Estimates for ideal, clean interfaces

## TiAl(101)/Na2O(111) stack
surrogate r2SCAN+rVV10 results
remark: this method failed a lab check: a work of adhesion's change between two substrates
ideal work of separation: 0.5 J/m^2

## orthorhombic YAlO3(100) covered by cubic PbS(110)
surrogate r2SCAN+rVV10 results
ideal work of separation: 0.8 J/m^2

## P42/mnm SnO2(100) on P21/c Pb2O3(100)
surrogate r2SCAN+rVV10 results
ideal work of separation: 0.85 J/m^2

## SiC(110) (F-43m) covered by cubic BeSe(100)
surrogate r2SCAN+rVV10 results
ideal work of separation: 1.25 J/m^2